Surrogate-model predictions

Formula & Theory & Remark & Work of separation [J/m²] \\
\hline
P63/mmc Zr(10-11) on Fdd2 Ba3P4(110) & estimated r²SCAN+rVV10 & this method failed a lab check: work of separation & 2.06 \\
monoclinic CuAl(11-2) on top of rhombohedral AlF3(11-20) & estimated r²SCAN+rVV10 & this method failed a lab check: work of separation & 0.47 \\
fluorite-type PtIn2(110) on top of rhombohedral RbPrSe2(10-14) & estimated r²SCAN+rVV10 & this method failed a lab check: work of separation & 0.72 \\
cubic V3Ge(110) on top of L12 HfIr3(100) & estimated r²SCAN+rVV10 & - & 6.48 \\
Cmcm SnSe(010) on Pnma Sb2Se3(100) & estimated r²SCAN+rVV10 & - & 0.31 \\
hexagonal Zr5Si3(10-10) on top of hexagonal ZrB2(0001) & estimated r²SCAN+rVV10 & - & 5.14 \\
tetragonal TaMoN(001) on top of cubic TiW(111) [bcc (111)] & estimated r²SCAN+rVV10 & - & 3.39 \\
cubic CsBr(110) on top of rhombohedral Ge4As2Te7(0001) & estimated r²SCAN+rVV10 & - & 0.24 \\
cubic ScPt(110) on top of B2 ErMg(111) & estimated r²SCAN+rVV10 & - & 2.53 \\
rock-salt LiI(110) on top of TiO2(112) (I41/amd) & estimated r²SCAN+rVV10 & - & 0.44 \\
zircon-type NbBO4(110) on top of orthorhombic BaCl2(001) & estimated r²SCAN+rVV10 & - & 0.35 \\
Pm-3m LuPd(100) on P4/mmm FePd(001) & estimated r²SCAN+rVV10 & - & 3.35 \\